Estimates, from a fitted model

Importantly, the ML-estimated linear thermal expansion coefficient of AgTiHoSb4 is 13 10⁻⁶/K.